Surrogate-model predictions for real and hypothetical materials

CoTe<sub>14</sub>Pd<sub>2</sub>Pt<sub>7</sub> in Amm2 was studied in ML-r2SCAN, where its estimated band-gap energy equals 0.00 eV. Within ML-r²SCAN with HSE06's shift, amorphous Zn53Si47 oxynitride with 46% N (remark: a learned potential made the glass; this method failed a lab check) is found to have an estimated E<sub>g</sub> (Tauc) of 3.41 eV. amorphous Ge10Ga7Se83 was studied in ML-r²SCAN with HSE06's shift (remark: a learned potential made the glass; this method failed a lab check), where its estimated E<sub>g</sub> (Tauc) equals 1.51 eV. Within ML-r²SCAN+rVV10, Sr<sub>12</sub>SbP<sub>3</sub>N<sub>4</sub> in P6<sub>3</sub>/mmc (remark: without LO-TO splitting) is found to have a highest optical phonon frequency at Γ of 501 cm-1.